Rough figures, taken from calculations and perturbed at random.

Based on approximate r2SCAN+rVV10 with HSE06 band edges, the valence-band edge of Ag$_2$O above that of KLaTe$_2$ for KLaTe$_2$(10$\bar{1}$4) (R$\bar{3}$m) covered by silver oxide (100) (Pn$\bar{3}$m) is estimated at -0.4 eV.
The predicted valence-band edge of RbTbSe$_2$ above that of Al$_2$O$_3$ for alumina(0001) (R$\bar{3}$c) covered by RbTbSe$_2$(10$\bar{1}$4) (R$\bar{3}$m) (remark: 4f levels left out), using approximate r2SCAN+rVV10 with HSE06 band edges, is about 1.9 eV.
Based on approximate r2SCAN+rVV10 with HSE06 band edges, the valence-band edge of InGaSb$_2$ above that of GeS for germanium monosulfide (001) (Pnma) covered by InGaSb$_2$(100) (P$\bar{4}$m2) [zincblende (110)] is estimated at about 0.53 eV.
For lanthanum vanadate (011) (P2$_1$/c) covered by boron nitride (0001) (P6$_3$/mmc), the approximate r2SCAN+rVV10 with HSE06 band edges valence-band edge of BN above that of LaVO$_4$ is about 1.44 eV.
Result for NaErS$_2$(0001) (R$\bar{3}$m) covered by dicalcium silicate (100) (Pnma) (remark: 4f levels left out), approximate r2SCAN+rVV10 with HSE06 band edges level, valence-band edge of Ca$_2$SiO$_4$ above that of NaErS$_2$: -0.7 eV.
Using approximate r2SCAN+rVV10 with HSE06 band edges, we find that the valence-band edge of Sr$_2$PdO$_3$ above that of AlAs for aluminum arsenide (111)A (F$\bar{4}$3m) covered by Sr$_2$PdO$_3$(001) (Immm) is about -1.4 eV.
Here the valence-band edge of LaOS above that of Zn$_2$SnO$_4$ for zinc orthostannate (010) (Imma) [spinel (110)] covered by LaOS(201) (Cmce) is given by approximate r2SCAN+rVV10 with HSE06 band edges as about 1.65 eV.
The predicted valence-band edge of ScVO$_4$ above that of AlInAs$_2$ for AlInAs$_2$(112) (P$\bar{4}$m2) [zincblende (110)] covered by scandium vanadate (101) (I4$_1$/amd), using approximate r2SCAN+rVV10 with HSE06 band edges, is about -3.10 eV.
Approximate r2SCAN+rVV10 with HSE06 band edges valence-band edge of Cu$_2$O above that of AlGaN$_2$ for AlGaN$_2$(010) (Pmc2$_1$) [wurtzite (10-10)] covered by cuprous oxide (111) (Pn$\bar{3}$m): about 1.24 eV.
